compound & symmetry & functional & result \\
\hline
tetragonal NiZn4VAl4Na10 & No. 107 & ML-r²SCAN & plasma frequency 2.75 eV \\
In2Fe3Cu & P63/mmc & ML-r²SCAN & plasma frequency 4.02 eV \\
tetragonal RuOAl2 & No. 99 & ML-r²SCAN & plasma frequency 3.21 eV \\
rhombohedral SnHg3Li3 & No. 160 & ML-r2SCAN+rVV10, from the Fermi surface & mean plasma frequency 5.27 eV \\
triclinic Ba6Y3Sc5Si3Ni11 & No. 2 & ML-r2SCAN+rVV10 & plasma frequency 1.58 eV \\
orthorhombic Au2Y2Si3 & No. 63 & ML-r²SCAN & plasma frequency 2.82 eV \\
Dy3InC & Pm-3m & ML-r²SCAN & plasma energy in r2SCAN 0.80 eV \\
tetragonal AlIn8Zn2 & No. 123 & ML-r²SCAN & plasma frequency 8.01 eV \\